Properties predicted by machine learning for materials that may not exist.

Compound, Space group, Case, Method, Result
Cr4N, Fdd2, (100) surface, an ML model of the study of adsorption in HSE06 (starting from r2SCAN+rVV10's structures), energy of sulfur adsorption with the Heyd–Scuseria–Ernzerhof (HSE06) functional -2.95 eV
Hf9Ge2BiAs6(010) surface, "Imm2, no. 44", -, ML-RPBE, H adsorption energy (RPBE) -0.31 eV
Rh3Ga(001) surface, "P4/mmm, no. 123", -, ML-RPBE, H adsorption energy (RPBE) -0.35 eV
ScTi3N4(100) surface, "Pm-3m, no. 221", -, ML-r2SCAN, E_ads of OH (r2SCAN) -1.51 eV
MnSc4Se7(010) surface, "Cm, no. 8", -, ML-RPBE, H adsorption energy (RPBE) 0.41 eV
Fe3Co5NiGe3(11-2) surface, "C2/m, no. 12", -, ML-RPBE, N adsorption energy (RPBE) -0.32 eV
Na2MgZnS4(010) surface, "Pmn2_1, no. 31", -, ML-r2SCAN, E_ads of CH3 (r2SCAN) 1.35 eV
FeTa4Se8(0001) surface, "P6_3/mmc, no. 194", -, an ML model of the study of adsorption in HSE06 (starting from r2SCAN's structures), energy of fluorine adsorption with the Heyd–Scuseria–Ernzerhof (HSE06) functional -0.84 eV
La2SbTe(01-18) surface, "R-3m, no. 166", -, ML-RPBE, N adsorption energy (RPBE) 0.17 eV
Sc3Pd2Zn(110) surface, "P4/mmm, no. 123", -, ML-RPBE, H adsorption energy (RPBE) -0.65 eV
Ca6Si2O9Te, Fm-3m, (331) surface, ML-RPBE, N adsorption energy (RPBE) 0.38 eV
MgRh2Bi(001) surface, "P4/nmm, no. 129", -, an ML model of the study of adsorption in HSE06+D4 (starting from r2SCAN+rVV10's structures), adsorption energy of oxygen from HSE06 with the D4 dispersion correction 2.07 eV